compound & symmetry & functional & result \\
\hline
MgIn2GeSe6 & R3 & ML-DFT (r2SCAN) & stiffness coefficient c11 80 GPa \\
SbS2 & C2/m & ML-r2SCAN+rVV10 shifted to the HSE06 gap & refractive index at 589 nm 4.04 \\
orthorhombic NiSb2(010)/orthorhombic Bi2TeO5(100) & - & ML-r2SCAN+rVV10 & interface dipole Δ 0.77 eV \\
rhombohedral Bi2Te3(0001)/cubic Cs2TeBr6(100) heterojunction & - & ML-r2SCAN+rVV10 with HSE06 band edges & conduction band offset ΔEc (positive if lower in Cs2TeBr6) -1.74 eV \\